Output of a DFT surrogate for real and hypothetical materials (not simulated directly):

ML-r2SCAN+rVV10 with HSE06 band edges run on tetragonal CaHI (001) on tetragonal Cu2CdSnS4 (001) finished: valence band step from the substrate to the film = -1.5 eV
ML-r2SCAN+rVV10 with HSE06 band edges run on Fm-3m SrS(100) on Fm-3m NdN(100) (remark: 4f levels left out) finished: valence band step from the substrate to the film = -1.7 eV
ML-r2SCAN+rVV10 with HSE06 band edges run on tetragonal AlGaAs2 (100) [zincblende (110)] on tetragonal ZnF2 (101) finished: valence band step from the substrate to the film = 4.7 eV
ML-r2SCAN+rVV10 with HSE06 band edges run on cubic AgBr (100) on hexagonal MoTe2 (0001) finished: valence band step from the substrate to the film = -0.4 eV
ML-r2SCAN+rVV10 with HSE06 band edges run on cubic Y2Ti2O7 (110) on rhombohedral Ca2PI (10-11) finished: valence band step from the substrate to the film = -3.1 eV
ML-r2SCAN+rVV10 with HSE06 band edges run on hexagonal InGaO3 (0001) on orthorhombic Sr2Sn (100) finished: valence band step from the substrate to the film = -3.9 eV
ML-r2SCAN+rVV10 with HSE06 band edges run on Fm-3m MgO(100) on R-3 BaSnF6(01-12), fit 2 finished: valence band step from the substrate to the film = 4.4 eV
ML-r2SCAN+rVV10 with HSE06 band edges run on orthorhombic BaZnF4 (010) on cubic BaZrO3 (110) finished: valence band step from the substrate to the film = -2.4 eV
ML-r2SCAN+rVV10 with HSE06 band edges run on Fm-3m CaO(100) on P42/mnm MgSb2O6(100) finished: valence band step from the substrate to the film = 2.9 eV
ML-r2SCAN+rVV10 with HSE06 band edges run on Fm-3m Xe(100) on R-3m RbDyS2(0001), fit 2 (remark: 4f levels left out) finished: valence band step from the substrate to the film = -5.5 eV
ML-r2SCAN+rVV10 with HSE06 band edges run on rhombohedral RbYS2 (10-14) on orthorhombic LaScO3 (111) finished: valence band step from the substrate to the film = 1.3 eV
ML-r2SCAN+rVV10 with HSE06 band edges run on orthorhombic Ag2GeS3 (100) on orthorhombic CaTiO3 (010) finished: valence band step from the substrate to the film = 1.6 eV